Estimated by a model fitted to DFT

F-43m BAs(110) on Pa-3 PtAs2(110) by ML-predicted r2SCAN+rVV10 => work of separation (WoS) 2 J m-2
orthorhombic Pd2B(101)/tetragonal PbTiO3(210) interface by ML-predicted r2SCAN+rVV10 (remark: this method failed a lab check: work of separation) => work of separation (WoS) 1.2 J m-2
C15 LuIr2(110)/fcc Cu(110) interface by ML-predicted r2SCAN+rVV10 => work of separation (WoS) 4.5 J m-2
cubic CoAl(100)/tetragonal MoSi2(001) interface by ML-predicted r2SCAN+rVV10 => work of separation (WoS) 5.7 J m-2
orthorhombic HfSi2(010)/hexagonal Mg(10-10) interface by ML-predicted r2SCAN+rVV10 => work of separation (WoS) 2.2 J m-2
tetragonal Zr2Ni(101)/hexagonal TaB2(10-11) interface by ML-predicted r2SCAN+rVV10 => work of separation (WoS) 4 J m-2
CsCl-type NdHg(110)/NaTl-type LiGa(111) interface by ML-predicted r2SCAN+rVV10 => work of separation (WoS) 1.4 J m-2
orthorhombic ScGe2(010)/tetragonal CrO2(100) interface by ML-predicted r2SCAN+rVV10 => work of separation (WoS) 2.8 J m-2
rock-salt KF(100)/orthorhombic SrHfO3(010) interface by ML-predicted r2SCAN+rVV10 => work of separation (WoS) 0.8 J m-2
Pm-3m NdZn(100) on Im-3m Fe(100) by ML-predicted r2SCAN+rVV10 => work of separation (WoS) 3.1 J m-2
tetragonal Fe2B(211)/AlB2-type YSi2(10-11) interface by ML-predicted r2SCAN+rVV10 => work of separation (WoS) 2.7 J m-2
cubic SrTe(100)/orthorhombic Ag2SiO3(001) interface by ML-predicted r2SCAN+rVV10 => work of separation (WoS) 1.1 J m-2
Fd-3m ZrMo2(111) on Fm-3m LaH2(111) by ML-predicted r2SCAN+rVV10 => work of separation (WoS) 2.4 J m-2
Ca(001) on CaSnO3(001) (orthorhombic perovskite structure) by ML-predicted r2SCAN+rVV10 (remark: this method failed a lab check: a work of adhesion's change between two substrates) => interfacial cleavage energy 3.1 J m-2
fcc Ac(110)/cubic AcH2(110) interface by ML-predicted r2SCAN+rVV10 => work of separation (WoS) 1.7 J m-2
cubic LaPb3(111)/cubic NiAl(111) interface by ML-predicted r2SCAN+rVV10 => work of separation (WoS) 2.3 J m-2
C15 ScNi2(111)/tetragonal AlInAs2(100) [zincblende (110)] interface by ML-predicted r2SCAN+rVV10 (remark: this method failed a lab check: work of separation) => work of separation (WoS) 2.3 J m-2
rhombohedral RbLaS2(10-14)/cubic CdS(110) interface by ML-predicted r2SCAN+rVV10 => work of separation (WoS) 0.7 J m-2
B2 TiRe(111)/rhombohedral B6P(0001) interface by ML-predicted r2SCAN+rVV10 (remark: this method failed a lab check: work of separation) => work of separation (WoS) 4.2 J m-2
film of Os(0001) on MgF2(101) by ML-predicted r2SCAN+rVV10 (remark: this method failed a lab check: a work of adhesion's change between two substrates) => interfacial cleavage energy 0.7 J m-2
AlB2-type YSi2(11-20)/bcc V(110) interface by ML-predicted r2SCAN+rVV10 => work of separation (WoS) 3.5 J m-2
bcc V(110)/orthorhombic BaTiO3(100) interface by ML-predicted r2SCAN+rVV10 (remark: this method failed a lab check: work of separation) => work of separation (WoS) 3.2 J m-2
film of Pb(111) on MgCO3(10−14) by ML-predicted r2SCAN+rVV10 (remark: this method failed a lab check: a work of adhesion's change between two substrates) => interfacial cleavage energy 0.3 J m-2
fcc Al(111)/tetragonal PaAs2(001) interface by ML-predicted r2SCAN+rVV10 => work of separation (WoS) 1.3 J m-2